# ML estimates for known or invented materials (not simulated directly)

At the ML-DFT-r2SCAN level, Mg2ZnP2 in P42/mnm shows an electron effective mass of 0.34 m₀. According to ML-DFT-r2SCAN, SrCo in Pm-3m (remark: without LO-TO splitting) has a highest phonon wavenumber at q = 0 (without LO–TO splitting) of 200 cm⁻¹. According to ML-DFT-r2SCAN, monoclinic N6Sc2Th3 in C2/m has a high-frequency dielectric constant ε_∞ (r2SCAN) of 8.1. At the ML-DFT-r2SCAN level, a neutral Sc vacancy in Sc2TiRh5B2 in P4/mbm (Sc-rich) shows a formation enthalpy of 3.66 eV. According to ML-BEEF-vdW, on RPBE's structures, rhombohedral BNO3SnTi (11-20) in R3m has a ΔE_ads of H* (DFT, BEEF-vdW) of -0.14 eV. At the ML-DFT-r2SCAN level, tetragonal MgMoO6Zr in P42nm shows an electron effective mass of 2.41 m₀. At the ML-DFT-r2SCAN level, Ba6Sr6Ca3Fe3Si6Sn4 in P1 shows a B_0 of 32.9 GPa. According to ML-DFT-r2SCAN, the neutral V_Ca defect in monoclinic CaGaO5Sb in C2/c (Ca-rich regime) has a formation enthalpy of 10.96 eV. At the ML-r2SCAN+rVV10 level, amorphous Ga0.27Se0.48S0.25 (remark: a learned potential made the glass) shows a formation energy of -0.36 eV/atom. According to ML-r2SCAN with HSE06 band edges, the V_P defect in triclinic AsHg2P10Sr3 in P1 (remark: further charges may be stable) has an acceptor level (-/0) above E_v of 0.80 eV. At the ML-DFT-r2SCAN level, Ba2Au6GeAs in R-3m shows an elastic shear modulus of 17.0 GPa. At the ML-r2SCAN+U level, triclinic AsBiGa2O6 in P-1 shows an electron effective mass of 0.85 m₀.